Crystal  Space group  System  Method  Result
monoclinic MnPd₃Sb₈  C2/m, no. 12  (201̄) surface  ML-r2SCAN  OH adsorption energy (r2SCAN) 0.1 eV
tetragonal Ca₆MgHgSe₄S₄  I4/mmm, no. 139  -  ML-r2SCAN  bulk modulus B0 58 GPa
cubic YPd₃  Pm3̄m, no. 221  -  ML-PBEsol  bulk modulus B0 147 GPa
cubic MgRh₃Be  Pm3̄m, no. 221  (110) surface  ML-r2SCAN  electron work function 4.5 eV